README: all listed values are machine-learned estimates of what the stated method would give and should not be cited as calculations or measurements. Some random noise has been added.

Estimated relaxed adhesion energy (work per area to split the interface, minimized over which surface keeps the impurity) for a film of Ag(111) on TaN-ended Ta2N(11-21) (ε-Fe2N structure) with 9.8 atoms/nm² of N at the interface (remark: this method has passed no lab check, and failed one on pairs that react) (ML-estimated r2SCAN+rVV10): 0.98 J/m².
The ML-estimated r2SCAN+rVV10 data give the separation energy per unit area (after relaxation, impurity kept on the side that minimizes the energy) for an interface holding 1.1e15 B atoms per square centimetre between Na(110) and baddeleyite-type ZrO2(111) (remark: this method failed a lab check: a work of adhesion's change between two substrates) as 0.5 J/m².
The ML-estimated r2SCAN+rVV10 prediction for the work of separation after relaxation of the Ru(0001)/CaF2(111) (fluorite structure) junction incorporating Cl at 11.2 atoms per nm² (remark: this method failed a lab check: a work of adhesion's change between two substrates) is 0.36 J/m2.
For the work of separation after relaxation of Ag(111) on N-ended ε-Fe2N-type Ta2N(-12-11) with a sheet density of 5.9e14 O atoms per cm² between them (remark: this method has passed no lab check, and failed one on pairs that react), ML-estimated r2SCAN+rVV10 yields about 1.1 J/m2.
The value we adopt for the ML-estimated r2SCAN relaxed work of adhesion of the CuAu(101)/WO2(100) (tugarinovite structure) interface after the addition of 1/2 ML of C (remark: not checked against measurements) is 0.8 J/m².
Q: What is the ML-estimated r2SCAN interfacial work of separation (both surfaces relaxed, impurity retained by the one that binds it more strongly) for a layer of CuPd(110) on a substrate of La2SiO5(-101) (X1 oxyorthosilicate structure) with C at 0.17 monolayer coverage sandwiched between them (remark: not checked against measurements)? A: about 0.7 J/m2.
The ML-estimated r2SCAN value of the film-substrate work of separation (including relaxation, with the impurity remaining on the surface where it is more stable) for Ta(110) on AlN(11-20) (wurtzite structure) with 1.2e15 atoms/cm² of B trapped beneath the film (remark: not checked against measurements) is 2.3 J/m².
Next is Au(001) on Ga2O3(010) (β-gallia structure) with 1.1e15 atoms/cm² of C where the two meet (remark: this method failed a lab check: a work of adhesion's change between two substrates), where ML-estimated r2SCAN+rVV10 puts the relaxed work of separation (impurity left on the energetically preferred surface) at 0.4 J/m2.
This section concerns a layer of Sn(100) on a substrate of LiTaO3(11-20) (lithium niobate structure) with 2.5 atoms/nm² of Mn sandwiched between them (remark: this method failed a lab check: a work of adhesion's change between two substrates), whose interfacial work of separation in ML-estimated r2SCAN+rVV10 is 0.39 J/m2.
For Hf-ended HfB2(0001) (aluminium diboride structure) covered first with 4.9e14 Cl atoms per square centimetre and then with Sb(0001) (remark: not checked against measurements), the relaxed work of separation at the ML-estimated r2SCAN level of theory is 0.27 J/m2.
Question: For Ir(111) on PtCoO2(11-20) (delafossite structure) with 4.3e14 atoms/cm² of P where the two meet (remark: this method has passed no lab check, and failed one on pairs that react), what is the work of separation (relaxed separated slabs minus the joined interface, per unit area, with the impurity on its preferred side) in ML-estimated r2SCAN+rVV10? Answer: 1.80 J/m2.
The ML-estimated r2SCAN+rVV10 prediction for the relaxed adhesion energy (work per area to split the interface, minimized over which surface keeps the impurity) of the Os(0001)/B-type pentoxide-type Nb2O5(110) boundary decorated with 13.6 atoms/nm² of O (remark: this method failed a lab check: a work of adhesion's change between two substrates) is 0.6 J/m².
Going by ML-estimated r2SCAN, the work of adhesion (energy per area to part the interface into relaxed surfaces, leaving the impurity where the energy is lower) for Cr(110) deposited over S impurities at 1.3e15 cm⁻² on antifluorite-type Na2O(111) (remark: not checked against measurements) should be 0.5 J/m².
Based on ML-estimated r2SCAN, the relaxed work of separation (impurity left on the energetically preferred surface) for Ag(111) on Sr-ended orthorhombic perovskite-type SrHfO3(010) with Cl at 0.46 monolayer coverage where the two meet (remark: not checked against measurements) is estimated at 0.7 J/m2.
The predicted work of separation after relaxation for the Sn(100)/rock salt-type NbN(001) interface with 13.4 atoms of B per square nanometre (remark: this method has passed no lab check, and failed one on pairs that react), using ML-estimated r2SCAN+rVV10, is about 1.9 J/m².
